Formula, Symmetry, Method, Mean sound speed [km/s]
ZrMo3Se8, #187, ML-r²SCAN+rVV10, 2.4
YNiN4Ge2, #166, ML-r²SCAN, 4.1